According to ML-r2SCAN meta-GGA, TiIrTlH6 (P312, #149) has an electron band mass of 1.19 mₑ.